| Formula | Functional | Remark | Schottky barrier height for electrons [eV] |
|---|---|---|---|
| P63/mmc Ti2GaC(0001) on Ibam Ba2ZnBi2(010) | ML-r²SCAN+rVV10 with HSE06 band edges | this method failed a lab check | 0.02 |
| P6/mmm LaCu₂(10-11) contact on Pm-3m RbCaF₃(100) | ML-r²SCAN+rVV10 with HSE06 band edges | this method failed a lab check | 1.52 |